Surrogate-model predictions for materials that may not exist:

With ML-r²SCAN, we obtain for amorphous SiO2/HfO2 with an oxide layer of 75% Sn and 25% Na (remark: a learned potential made the glass; this method failed a lab check; the HfO2 is largely crystalline) a threshold shift of -0.449 V.